Surrogate-model predictions

P63/mmc La(0001) on R-3m NaYS2(0001) was studied in ML-predicted r²SCAN+rVV10 (remark: this method failed a lab check: work of separation), where its work of separation equals 0.68 J/m².

the Hf(0001)/Sr2TiO4(001) interface was studied in ML-predicted r²SCAN+rVV10 (remark: this method failed a lab check: a work of adhesion's change between two substrates), where its work of separation equals 1.67 J/m².

Within ML-predicted r²SCAN+rVV10, Cmcm ZrGe2(010) on Im-3m Li(100) is found to have a work of separation of 2.43 J/m².

Within ML-predicted r²SCAN+rVV10, P63/mmc BaAgSb(10-10) on Pbca HfO2(010) is found to have a work of separation of 0.91 J/m².

I4/m Ti4O5(100) on P6/mmm TaB2(10-12) was studied in ML-predicted r²SCAN+rVV10, where its work of separation equals 3.4 J/m².

Within ML-predicted r²SCAN+rVV10, orthorhombic ScGe2(010) on β-K2SO4(001) (remark: this method failed a lab check: work of separation) is found to have a work of separation of 0.52 J/m².

Pm-3m HfIr3(100) on Im-3m Mo(100) was studied in ML-predicted r²SCAN+rVV10, where its work of separation equals 5.79 J/m².

Within ML-predicted r²SCAN+rVV10, α-Pt2Si(101) on monoclinic CaGa4O7(110) (remark: this method failed a lab check: work of separation) is found to have a work of separation of 1.63 J/m².